Surrogate-model predictions

ML-predicted r²SCAN+rVV10 run on I41md TaAs(001) on I-42m Cu2CdGeTe4(110) (remark: this method failed a lab check: work of separation) finished: work of separation = 2.75 J/m²
ML-predicted r²SCAN+rVV10 run on Fdd2 PdF4(110) on R-3 ScCl3(0001) finished: work of separation = 0.27 J/m²
ML-predicted r²SCAN+rVV10 run on cubic BaZrO3(100) with a cubic FeS2(100) overlayer finished: work of separation = 0.62 J/m²
ML-predicted r²SCAN+rVV10 run on orthorhombic LaRh(001) with a rhombohedral PdCoO2(0001) overlayer finished: work of separation = 4.14 J/m²
ML-predicted r²SCAN+rVV10 run on tetragonal ZnGeP2(100) with an orthorhombic Pd7Se4(010) overlayer (remark: this method failed a lab check: work of separation) finished: work of separation = 1.74 J/m²
ML-predicted r²SCAN+rVV10 run on Pm-3m Sr3SnO(110) on P3121 BeF2(10-11) (remark: this method failed a lab check: work of separation) finished: work of separation = 0.88 J/m²
ML-predicted r²SCAN+rVV10 run on hexagonal SrP(10-10) with a cubic YSe(100) overlayer (remark: this method failed a lab check: work of separation) finished: work of separation = 1.08 J/m²
ML-predicted r²SCAN+rVV10 run on P-3m1 Sc2C(10-10) on F-43m GaSb(111)A (remark: this method failed a lab check: work of separation) finished: work of separation = 2.11 J/m²